monoclinic Bi2Se3O10(11-1) on grossite CaAl4O7(100) by ML-r2SCAN+rVV10 with HSE06 band edges → valence offset (film less substrate) -0.41 eV
As8BaCa4Sr3Zn4 (No. 15) by ML-r2SCAN and r2SCAN+rVV10 → static dielectric constant 19.0
scheelite-type CaZnF4(112) on cubic CdTe(111)B by ML-r2SCAN+rVV10 with HSE06 band edges → valence offset (film less substrate) -4.83 eV
single-layer Sb2Te3 in contact with Ti(11-20) by ML-r2SCAN+rVV10 → unrelaxed work of separation 5.21 J/m²